Estimated by a model fitted to DFT

* Si-I, Mn interstitial next to the Cl interstitial: ML-estimated HSE06 (remark: shallow levels aren't counted) transition level above valence band (+2/+1) 0.51 eV
* monoclinic HfO2, W diffusing interstitially, net charge +6: ML-predicted r2SCAN migration barrier 2.43 eV
* 3C-SiC (F-43m), P on Si's site next to interstitial N: ML-predicted HSE06 binding energy (positive if they attract) (P_Si(+1) + N_i(0) → P_Si–N_i(+1)) 0.41 eV
* α-Al2O3 (R-3c), interstitial Cu next to interstitial H: ML-estimated HSE06 binding energy (positive if they attract) (Fermi level at mid-gap) 0.04 eV